WSi$_{2}$(110) contact to monolayer WSi$_{2}$N$_{4}$
functional: ML-r2SCAN+rVV10 with HSE06 band edges
remark: this method failed a lab check
n-type Schottky barrier height: 1.0 eV

I4/mmm Ba2ZrS4(001) on P-3m1 CaMg2Sb2(0001)
functional: ML-r2SCAN+rVV10
remark: this method failed a lab check
work of separation per unit area: 0.7 J/m2